PuAg<sub>2</sub>K<sub>2</sub>S<sub>4</sub> (space group C2/m), neutral S vacancy (VS), S-rich conditions / ML-r2SCAN / ΔE<sub>f</sub> 1.86 eV
Al<sub>4</sub>SiSnTe<sub>2</sub> (space group I-42d), neutral Sn vacancy (VSn), Sn-rich conditions / ML-r²SCAN+rVV10 / ΔE<sub>f</sub> 2.88 eV
La6HfNiAu9O27 (space group C2/m), neutral La vacancy, La-rich / ML-r²SCAN+U / ΔE<sub>f</sub> 12.65 eV
TaOAt<sub>2</sub> (space group C2/m), neutral O vacancy (VO), O-rich conditions / ML-r2SCAN / ΔE<sub>f</sub> 5.49 eV
SrMnTeO6 (space group P312), neutral O vacancy, O-rich / ML-r²SCAN+U / ΔE<sub>f</sub> 3.19 eV
RhSbO (space group P2<sub>1</sub>3), neutral O vacancy (VO), O-rich conditions / ML-r2SCAN / ΔE<sub>f</sub> 3.34 eV
cubic thulia, neutral O vacancy (VO), O-rich conditions / ML-r2SCAN / ΔE<sub>f</sub> 7.16 eV
Sr<sub>2</sub>Sn<sub>2</sub>NaSiS<sub>4</sub> (space group I-4), neutral S vacancy (VS), S-rich conditions / ML-r2SCAN / ΔE<sub>f</sub> 3.13 eV
MgZr<sub>4</sub>P<sub>6</sub>O<sub>24</sub> (space group Pc), neutral Mg vacancy (VMg), Mg-rich conditions / ML-r²SCAN+U / ΔE<sub>f</sub> 10.45 eV
Li2SnSe3 (space group Imm2), neutral Sn vacancy, Sn-rich / ML-r²SCAN+rVV10 / ΔE<sub>f</sub> 2.82 eV
Nb<sub>4</sub>Cu<sub>4</sub>AgCs<sub>10</sub>SbTe<sub>20</sub> (space group C2), neutral Cu vacancy (VCu), Cu-rich conditions / ML-r2SCAN / ΔE<sub>f</sub> 1.14 eV
AlV<sub>12</sub>As<sub>3</sub> (space group Immm), neutral vanadium vacancy (Vac<sub>V</sub>), V-rich conditions / ML-r2SCAN / ΔE<sub>f</sub> 1.41 eV
CdZn<sub>3</sub>Si<sub>4</sub>O<sub>12</sub> (space group P4/m), neutral O vacancy (VO), O-rich conditions / ML-HSE06 / ΔE<sub>f</sub> 4.83 eV
Cu<sub>2</sub>GeTe<sub>2</sub>S (space group Cmc2<sub>1</sub>), neutral S vacancy (VS), S-rich conditions / ML-r²SCAN+rVV10 / ΔE<sub>f</sub> 2.01 eV
Al<sub>5</sub>Hf<sub>4</sub>Ni (space group P4/mmm), neutral Al vacancy (VAl), Al-rich conditions / ML-r2SCAN / ΔE<sub>f</sub> 2.23 eV
AlSrSi (space group P-6m2), neutral Sr vacancy (VSr), Sr-rich conditions / ML-r2SCAN / ΔE<sub>f</sub> 2.47 eV
Ga<sub>2</sub>Mg<sub>3</sub>Se<sub>6</sub> (space group R3), neutral Se vacancy (VSe), Se-rich conditions / ML-r²SCANh / ΔE<sub>f</sub> 2.49 eV
Al<sub>2</sub>CuS<sub>4</sub> (space group P-42m), neutral Al vacancy (VAl), Al-rich conditions / ML-r²SCAN+rVV10 / ΔE<sub>f</sub> 5.41 eV
CaGa3O(AsO4)3 (space group P21/m), neutral As vacancy, As-rich / ML-r²SCAN+U / ΔE<sub>f</sub> 9.13 eV
Ni<sub>2</sub>Pr<sub>3</sub>P<sub>3</sub> (space group Cmcm), neutral Pr vacancy (VPr), Pr-rich conditions / ML-r2SCAN / ΔE<sub>f</sub> 3.98 eV
LiBa2VSe6 (space group P-1), neutral Se vacancy, Se-rich / ML-r2SCAN / ΔE<sub>f</sub> 0.42 eV
MnCuS<sub>2</sub> (space group P-4m2), neutral S vacancy (VS), S-rich conditions / ML-r2SCAN / ΔE<sub>f</sub> 2.24 eV
BaAs<sub>2</sub>O<sub>6</sub> (space group C2/c), neutral O vacancy (VO), O-rich conditions / ML-r2SCAN / ΔE<sub>f</sub> 2.03 eV
Mn<sub>2</sub>SiSeS<sub>2</sub> (space group Pmm2), neutral Mn vacancy (VMn), Mn-rich conditions / ML-r2SCAN / ΔE<sub>f</sub> 1.36 eV